compound  method  remark  result
amorphous Y37Sc30Te21Al12 oxide  ML-DFT-r2SCAN  a learned potential made the glass  estimated Eg including tail states 3.3 eV
amorphous Ge52Ti48 oxynitride with 33% N  ML-DFT-HSE06  a learned potential made the glass  estimated Eg including tail states 3.1 eV
glassy antimony-tellurium-selenium (10 at.% Sb, 20 at.% Te and 70 at.% Se)  ML-r²SCAN+D3  a learned potential made the glass  estimated E_gap (excl. tail states) 1.1 eV
glassy silicon scandium oxynitride (Si0.9Sc0.1O1.492N0.306)  ML-DFT-r2SCAN  a learned potential made the glass  estimated Eg including tail states 3.6 eV
amorphous Ga17Sb6Se77  ML-r²SCAN+D3  a learned potential made the glass  estimated E_gap (excl. tail states) 1.2 eV
amorphous Ga19Te49Se32  ML-r²SCAN+D3  a learned potential made the glass  estimated E_gap (excl. tail states) 1.0 eV
glassy S0.85Te0.11Ge0.04  ML-DFT-HSE06  a learned potential made the glass  estimated E_gap (excl. tail states) 2.6 eV
amorphous Ta42Al31Si27 oxide  ML-DFT-HSE06  a learned potential made the glass  estimated Eg including tail states 4.9 eV
glassy silicon yttrium oxynitride (Si0.92Y0.08O1.707N0.169)  ML-DFT-r2SCAN  a learned potential made the glass  estimated Eg including tail states 4.1 eV
glassy silicon-selenium (10 at.% Si and 90 at.% Se)  ML-DFT-HSE06  a learned potential made the glass  estimated E_gap (excl. tail states) 2.4 eV
glassy silicon strontium oxynitride (Si0.73Sr0.27O1.216N0.343)  ML-DFT-r2SCAN  a learned potential made the glass  estimated Eg including tail states 3.5 eV
glassy Ge0.36Se0.33S0.25Sb0.06  ML-DFT-HSE06  a learned potential made the glass  estimated E_gap (excl. tail states) 2.2 eV